Machine-learning estimates, not calculations

AlN(11-20)/Nb2O5(001) / surrogate r2SCAN+rVV10 / work of separation (WoS): 1.28 J m⁻²
Ag2F(01-11)/VH2(110) / surrogate r2SCAN+rVV10 / work of separation (WoS): 2.22 J m⁻²
Na(110)/rock salt-structured HfC(001) interface / surrogate r2SCAN+rVV10 (remark: this method has passed no lab check, and failed one on pairs that react) / interfacial cleavage energy: 1.07 J m⁻²
MgPd(111)/Yb(100) / surrogate r2SCAN+rVV10 / work of separation (WoS): 2.75 J m⁻²
Cd(0001) on W2B(101) (CuAl2 structure) / surrogate r2SCAN+rVV10 (remark: this method has passed no lab check, and failed one on pairs that react) / interfacial cleavage energy: 2.45 J m⁻²
YbIn(111)/GeF2(101) / surrogate r2SCAN+rVV10 (remark: this method failed a lab check: work of separation) / work of separation (WoS): 2.67 J m⁻²
RuAl(100)/RuB2(110) / surrogate r2SCAN+rVV10 / work of separation (WoS): 5.23 J m⁻²
AgMg(110) on TiO2(100) (rutile structure) / surrogate r2SCAN+rVV10 (remark: this method failed a lab check: a work of adhesion's change between two substrates) / interfacial cleavage energy: 1.24 J m⁻²
SnTe(100)/CdTe(100) / surrogate r2SCAN+rVV10 / work of separation (WoS): 0.53 J m⁻²
Zr3O(10-11)/ZnSb(100) / surrogate r2SCAN+rVV10 (remark: this method failed a lab check: work of separation) / work of separation (WoS): 2.51 J m⁻²
Au(001)/rock salt-structured TiC(001) interface / surrogate r2SCAN+rVV10 (remark: this method has passed no lab check, and failed one on pairs that react) / interfacial cleavage energy: 1.86 J m⁻²
Ni3B(010)/NdHg(100) / surrogate r2SCAN+rVV10 / work of separation (WoS): 3.74 J m⁻²
I4/m Ta4N5(001) on Fm-3m CaO(100) / surrogate r2SCAN+rVV10 (remark: this method failed a lab check: work of separation) / work of separation (WoS): 1.54 J m⁻²
PrHg(110)/Ru(10-10) / surrogate r2SCAN+rVV10 / work of separation (WoS): 3.54 J m⁻²
Al(001)/berlinite-structured AlPO4(10−12) interface / surrogate r2SCAN+rVV10 (remark: this method failed a lab check: a work of adhesion's change between two substrates) / interfacial cleavage energy: 0.71 J m⁻²
VTc(111)/TlI(001) / surrogate r2SCAN+rVV10 (remark: this method failed a lab check: work of separation) / work of separation (WoS): 1.47 J m⁻²